According to ML-r²SCAN+rVV10, Mg7Cd23Ga2S33 (R-3) has an incompressibility of 67 GPa. According to ML-r²SCAN+rVV10, Ba4Sr4Mg4Te3S9 (Pnma) has a m_h of 1.05 m0. At the ML-r²SCAN with HSE06 band edges level, Li on Mg's site in Mg2ZnSe2S (Cmc21) (in the growth that favours it most) (remark: further charges may be stable) shows a defect formation energy at mid-gap of 0.09 eV. At the ML-DFT (r2SCAN) level, the (010) surface of La(IO3)3 (Cc) shows a H2O adsorption energy (r2SCAN) of -1.01 eV. At the ML-DFT-PBEsol level, Ni8Ag3As4 (Fm-3m) shows a formation energy of -0.21 eV/atom. At the ML-hybrid DFT (HSE06) level, S vacancy in NiSbS3 (C2/m) (remark: further charges may be stable) shows an acceptor ionization energy (0/−) of 0.72 eV. According to ML-DFT (r2SCAN), a neutral O vacancy in MnCu6O8 (Fm-3m) (O-rich) has a formation enthalpy of 2.57 eV. At the ML-DFT (r2SCAN) level, ScCuS2 (P2_12_12_1) shows a static dielectric constant ε_0 of 19.6. According to ML-DFT (r2SCAN), SrBa4As8 (C2/m) (at 300 K) has a lattice thermal conductivity κ_l in the absence of isotopic disorder of 1.42 W/mK. At the ML-r²SCAN+rVV10 level, C16H16O5S (P-1) shows an estimated band gap of 3.06 eV. According to ML-DFT (r2SCAN), Ba2Nb2TeO10 (Pbca) has a m_h of 10.5 m0. At the ML-DFT (r2SCAN) level, a (100)-oriented surface of La6Rh2Ir (P2_1/c) shows a workfunction of 2.60 eV. According to ML-r²SCAN+rVV10 and HSE06, Au(PF6)2 (P-1) has a static dielectric constant ε_0 of 4.08. According to ML-r²SCAN+rVV10 with HSE06 band edges, orthorhombic Cu3Al(001) on top of cubic AlSb(110) (remark: this method failed a lab check) has an n-type SBH of 0.90 eV. According to ML-r²SCAN+rVV10, glassy tantalum germanium oxide (Ta0.78Ge0.22O2.39) (remark: a learned potential made the glass) has an energy of formation from the elements of -2.76 eV/atom. According to ML-r²SCAN+rVV10 with HSE06 band edges, the tetragonal TeO2(101)/rhombohedral Al2O3(0001) interface has a valence band offset ΔE_v (positive if lower in the substrate) of 0.00 eV. According to ML-r²SCAN+rVV10 with HSE06 band edges, the Os(10-10)–1L-GaS interface (remark: this method failed a lab check) has an n-type SBH of 0.90 eV. According to an ML model of a learned potential, glassy S-Ge (12 at.% Ge, balance S) has a mass per unit volume of 2.15 g cm⁻³. At the ML-r²SCAN with HSE06 band edges level, substitutional C on the P site (CP) in Ga5P3Se3 (Pmm2) (remark: further charges may be stable) shows an acceptor ionization energy (0/−) of 0.10 eV. At the ML-hybrid DFT (HSE06) level, Y2BeTe4 (C2/c) shows an ε_inf of 8.3. According to ML-r²SCAN+rVV10 with HSE06 band edges, hexagonal WB2(10-12) on top of rhombohedral Ga2O3(01-12) (remark: this method failed a lab check) has an n-type SBH of 0.87 eV. According to ML-hybrid DFT (HSE06), a (210)-oriented surface of Mg2NF (Fd-3m) (from the bulk band edges) has an ionization energy of 4.85 eV. According to ML-DFT (r2SCAN), LaPd2Pt3 (P6/mmm) has an incompressibility of 176 GPa. At the ML-r²SCAN+rVV10 level, glassy B-doped Al2O3 (19 cation % B) (remark: a learned potential made the glass) shows an energy of formation from the elements of -3.08 eV/atom.